ML-r2SCAN+rVV10 predicts that Cs₂Te₃ (Cmc2₁) (evaluated at temperature T = 300 K) has a phonon thermal conductivity parallel to c of 0.47 W/m-K.
ML-r2SCAN gives ZnLiBO₃ (P1̄) (evaluated at temperature T = 300 K) a phonon thermal conductivity parallel to c of 9.5 W/m-K.
ML-r2SCAN+U gives CrOF3 (P41) (at 300 K) a phonon thermal conductivity parallel to c of 1.57 W/m-K.
ML-r2SCAN+U+rVV10 gives MoRa₂F₈ (C2/m) (evaluated at temperature T = 300 K) a phonon thermal conductivity parallel to c of 1.29 W/m-K.
ML-r2SCAN predicts that KNa2AgO2 (Pnnm) (at 300 K) has a phonon thermal conductivity parallel to c of 2.85 W/m-K.
ML-r2SCAN+rVV10 predicts that C₁₀H₄I₂O₃ (P1̄) (evaluated at temperature T = 300 K) has a phonon thermal conductivity parallel to c of 1.59 W/m-K.
ML-r2SCAN+rVV10 predicts that Zr₂CuAgSe₄ (I4̄2m) (evaluated at temperature T = 300 K) has a phonon thermal conductivity parallel to c of 0.80 W/m-K.
ML-r2SCAN+rVV10 gives Y₂Po₂Se₄S₃ (C2) (evaluated at temperature T = 300 K) a phonon thermal conductivity parallel to c of 1.09 W/m-K.
ML-r2SCAN gives EuBO3 (R-3c) (at 300 K) a phonon thermal conductivity parallel to c of 3.7 W/m-K.
ML-r2SCAN+U gives PbNi(SeO4)2 (R-3) (at 300 K) a phonon thermal conductivity parallel to c of 1.13 W/m-K.
ML-r2SCAN+U predicts that CrScO₄Cl (P1̄) (evaluated at temperature T = 300 K) has a phonon thermal conductivity parallel to c of 1.93 W/m-K.
ML-r2SCAN gives TbAsTe (Pnma) (evaluated at temperature T = 300 K) a phonon thermal conductivity parallel to c of 4.2 W/m-K.